Estimated by a model fitted to DFT

- cubic Sc2O3 (space group Ia-3, cubic), Si_O–Cu_i center: ML-estimated HSE (remark: shallow levels aren't counted) transition level above valence band (+1/0) 3.26 eV
- monoclinic HfO2 (space group P2_1/c, monoclinic), Cd_Hf–Si_Hf center: ML-HSE (remark: shallow levels aren't counted) transition level above valence band (-3/-4) 5.47 eV
- wurtzite AlN (space group P63mc), Ge on Al's site next to interstitial Li: estimated HSE (remark: shallow levels aren't counted) transition level above valence band (+2/0) 3.9 eV
- alpha-GaN, Cd_Ga–N_Ga center: ML-HSE (remark: shallow levels aren't counted) transition level above valence band (+1/0) 1.35 eV